{"compound": "amorphous Si-Sc-O (cation ratio Si:Sc = 90:10)", "method": "ML-r2SCAN", "remark": "a learned potential made the glass", "predicted gap with tail states [eV]": 4.82}
{"compound": "AcS2", "space_group": "P21/c", "method": "ML-r2SCAN", "static dielectric constant": 17.9}
{"compound": "PdAg5(221) surface", "space_group": "Cmmm", "method": "an ML model of the study of adsorption in HSE06+D4 (starting from r2SCAN's structures)", "adsorption energy of H by HSE06+D4 [eV]": -0.26}
{"compound": "germanium(001) covered by tungsten digermanide", "method": "ML-r2SCAN with HSE06 band edges", "remark": "this method failed a lab check", "electron barrier [eV]": 0.63}
{"compound": "Ag2CdSnTe3S", "space_group": "Cm", "system": "H_i, in the growth that favours it most", "method": "ML-r2SCAN+rVV10 with HSE06 band edges", "remark": "further charges may be stable", "formation energy with Fermi level in mid gap [eV]": 1.34}
{"compound": "largely disordered NiPb/amorphous alumina", "method": "ML-r2SCAN", "remark": "a learned potential made the glass; this method failed a lab check", "effective work function [eV]": 4.08}
{"compound": "Zn2Ga3In6", "space_group": "R-3m", "method": "ML-r2SCAN", "predicted band gap [eV]": 0.00}
{"compound": "ZrNbN3", "space_group": "R3c", "system": "Nb_i", "method": "ML-HSE06", "remark": "further charges may be stable", "transition level above valence band (+1/0) [eV]": 2.49}